Formula & Functional & Remark & Result \\
\hline
SrZrO3/Ba0.5Pb0.5Sn0.5Ti0.5O3 heterostructure, pseudomorphic on SrTiO3(001) & an ML model of a dielectric-dependent hybrid + SOC & this method failed a lab check & conduction band offset E_c(Ba0.5Pb0.5Sn0.5Ti0.5O3) − E_c(SrZrO3) -1.10 eV \\
CaZrxTi1−xO3 (x = 0.75)/KTaO3 heterostructure, pseudomorphic on YLuO3(001) & an ML model of a dielectric-dependent hybrid + SOC & this method failed a lab check & conduction band offset E_c(KTaO3) − E_c(CaZr0.75Ti0.25O3) -0.97 eV \\
PbSnO3/PbZrO3 on KNbO3(001) & an ML model of a dielectric-dependent hybrid + SOC & this method failed a lab check & conduction band offset E_c(PbZrO3) − E_c(PbSnO3) 0.37 eV \\
SrTiO3/PbSnO3 heterostructure, pseudomorphic on SrTiO3(001) & an ML model of a dielectric-dependent hybrid + SOC & this method failed a lab check & conduction band offset E_c(PbSnO3) − E_c(SrTiO3) 0.08 eV \\
Na0.5Ag0.5NbO3/BaTiO3 on K0.5Ag0.5TaO3(001) & an ML model of a dielectric-dependent hybrid + SOC & this method failed a lab check & conduction band offset E_c(BaTiO3) − E_c(Na0.5Ag0.5NbO3) 0.31 eV \\
KTaO3/AgTaxNb1−xO3 (x = 0.5) heterostructure, pseudomorphic on NaNbO3(001) & an ML model of a dielectric-dependent hybrid + SOC & this method failed a lab check & conduction band offset E_c(AgTa0.5Nb0.5O3) − E_c(KTaO3) -0.25 eV \\
SrZrO3/BiAl0.5Y0.5O3 on SrTiO3(001) & an ML model of a dielectric-dependent hybrid + SOC & this method failed a lab check & conduction band offset E_c(BiAl0.5Y0.5O3) − E_c(SrZrO3) -1.40 eV \\
KNbxSb1−xO3 (x = 0.25)/SrTiO3 heterostructure, pseudomorphic on SrHfO3(001) & an ML model of a dielectric-dependent hybrid + SOC & this method failed a lab check & conduction band offset E_c(SrTiO3) − E_c(KNb0.25Sb0.75O3) 1.29 eV \\